These notes report only estimates from a machine-learned model of what the named methods would give, not calculations or measurements. Some random noise has been added.

We consider the nearest-neighbour configuration of Se substituting for Ge and Li on the Si sublattice in SiGe, ordered as zinc blende (the real alloy is random), for which the ML-predicted HSE06 association energy (energy released on pairing, with all species neutral) is 2.94 eV.
The ML-predicted r2SCAN data give the bulk-to-interface segregation energy for a single Te atom replacing Si sitting between the LaSn3 (relaxed from COD 5910073) film and the Si(110) surface (remark: an idealized interface) as -2.7 eV.
The solute segregation energy (energy with the dopant at its preferred interface site less that with it in the semiconductor) that ML-predicted r2SCAN assigns to substitutional Sb on the Si site placed at the amorphous AlO1.29N0.14-on-Si(001) interface (remark: an idealized interface; a learned potential made the glass) is -0.56 eV.
The ML-predicted HSE06 data give the defect-defect binding energy for a single Cr atom replacing Si immediately neighbouring the Be_Si substitutional defect in silicon (remark: all defects neutral) as about 0.56 eV.
Checked the ML-predicted r2SCAN impurity-modified work of separation for NiAl(110)/TiC(110) (rock salt structure) with Al at a dose of 1.1e15 cm^-2 between film and substrate (remark: not checked against measurements) and got about 2.28 J/m2.
For Sb occupying one Si site at the Si(110) face beneath a layer of NiP (remark: an idealized interface), the ML-predicted r2SCAN interfacial segregation energy (energy at the preferred interface site, taking the semiconductor interior as zero) is -1.1 eV.
We consider the Pd_i defect at the junction of RhBi (relaxed from COD 9008914) and Si(001) (remark: an idealized interface), for which the ML-predicted r2SCAN segregation energy (negative when the best interface site is more stable than a site inside the semiconductor) is -1.4 eV.
Q: What is the ML-predicted HSE06 binding energy (separated minus paired, all defects neutral) for a defect pair in AlAs (F-43m) with an extra H atom between lattice sites next to a single Cl atom replacing As? A: about 1.5 eV.
ML-predicted r2SCAN predicts the impurity-modified work of separation for In(101) in contact with MnP-type NiSi(011) across an interface containing a sheet density of 6.0e14 B atoms per cm² (remark: not checked against measurements) to be about 0.9 J/m².
If you need the binding energy (cost of moving the two defects far apart, all species neutral) for the Ba_In substitutional defect immediately neighbouring Co at a site normally held by In in zinc-blende InP, ML-predicted HSE06 gives 0.78 eV.
Entry for the Sn(100)/Mo2N(101) (anti-anatase structure) stack with S at a coverage of 1/4 ML between the layers (remark: this method has passed no lab check, and failed one on pairs that react): ML-predicted r2SCAN+rVV10 relaxed work of separation (cost per unit area of detaching the film, with the impurity on the more favourable face) = 1.27 J/m2.
Note on an interstitial Au atom and a single Se atom replacing O in adjacent positions in the α-quartz SiO2 lattice: neutral-pair binding energy (positive when the pair is more stable than its separate neutral parts) with ML-predicted HSE06 is 0.4 eV.
In this work, the binding energy (neutral pair relative to its separate neutral parts, positive if bound) for Br substituting for As next to an interstitial Nb atom in AlAs (F-43m) at the ML-predicted HSE06 level is about 0.5 eV.
The short answer is that the ML-predicted r2SCAN interfacial dopant segregation energy for Se substituting for Si in the interfacial region of TaC/Si(001) (remark: an idealized interface) is -2.25 eV.
In the ML-predicted r2SCAN description of the Ba(110)/tungsten carbide-type MoC(10-10) interface after the addition of 4.7e14 atoms/cm² of B (remark: not checked against measurements), the relaxed adhesion energy (work per area to split the interface, minimized over which surface keeps the impurity) is about 2.6 J/m².
The ML-predicted r2SCAN result for the separation energy per unit area (after relaxation, impurity kept on the side that minimizes the energy) of the Ni(001)/β-gallia-type Ga2O3(010) interface after the addition of H at an areal density of 5.8 nm^-2 (remark: not checked against measurements) is about 1.9 J/m2.
